Surrogate-model predictions

ML-predicted r²SCAN+rVV10 gives a film of YB4(110) on PrOI(001) (remark: this method failed a lab check: work of separation) a work per unit area to separate the interface into two free surfaces of 0.53 J/m².
ML-predicted r²SCAN+rVV10 gives K(110)/LaInO3(010) (orthorhombic perovskite type) (remark: this method failed a lab check: a work of adhesion's change between two substrates) a reversible work per unit area to separate the interface into two free surfaces of 2.21 J/m².
ML-predicted r²SCAN+rVV10 predicts that Cmcm YSi(010) on Fddd TiGe2(001) has a work per unit area to separate the interface into two free surfaces of 2.18 J/m².
ML-predicted r²SCAN+rVV10 predicts that a film of VFeSb(110) on BaTe2(112) has a work per unit area to separate the interface into two free surfaces of 1.9 J/m².